Machine-learning estimates for materials that may not exist (not calculations):

ML-r²SCAN+rVV10 gives a V_Te (q = 0) center in GeSi₂Te₅ (space group P-3m1) (Te-rich growth conditions) an energy of formation of 1.11 eV.
ML-r2SCAN predicts that a V_O (q = 0) center in magnesium orthosilicate (space group Pnma) (O-rich growth conditions) has an energy of formation of 6.43 eV.
ML-r2SCAN gives a neutral Cu vacancy in Cu2Ga3 (space group P-3m1) (Cu-rich) an energy of formation of 0.12 eV.
ML-r2SCAN predicts that a V_Ni (q = 0) center in ZrNiGa (space group P-62c) (Ni-rich growth conditions) has an energy of formation of 1.69 eV.
ML-r²SCAN+U gives a V_O (q = 0) center in KGdCuO₃ (space group Immm) (O-rich growth conditions) an energy of formation of 2.89 eV.
ML-r2SCAN gives a V_Pd (q = 0) center in iron palladium (space group Pm-3m) (Pd-rich growth conditions) an energy of formation of 1.62 eV.
ML-r2SCAN gives a neutral O vacancy in CsGdFeO3 (space group P21/m) (O-rich) an energy of formation of 5.47 eV.
ML-r2SCAN predicts that a V_O (q = 0) center in C₁₈H₁₆O₄ (space group P-1) (O-rich growth conditions) has an energy of formation of 2.70 eV.